A fitted model's guesses for possibly hypothetical materials (not calculations).

[ML-r2SCAN] Li2BeZnN2 (space group P-1): bulk modulus B = 114 GPa